Formula & Space group & Theory & ΔH$_{f}$ [eV atom⁻¹] \\
\hline
BaCa$_{3}$Ge$_{4}$Mo$_{4}$O$_{24}$ & R-3m, #166 & ML-DFT (r2SCAN) & -2.36 \\